# Estimates from a network trained on simulations

When Si2O3F2 (space group P6mm) is calculated with ML-r²SCAN, the electronic permittivity is 2.0.

We ran ML-HSE on KO₄ScSi (space group Pnma) and found that its electronic permittivity is 3.0.